Estimates, from a fitted model

Columns: ML-estimated band gap [eV]; ML-estimated heat of formation [eV/at.]
Bi1.95La0.05SeI2O11 = 3.7 -0.8
Ca2.1Mg0.9P2O8 = 7.4 -3.2
CsNiCl2.4Br0.6 = 3.2 -1.5
Sr2BiSbO6 = 2.8 -2.3
Ce3.76La0.24Te7 = 0.57 -1.6
Hg0.8Cd0.2S = 1.2 -0.33
LiZn0.92Pb0.08O2.058 = 2.7 -1.7
Na14Mo2N8O = 2.2 -0.53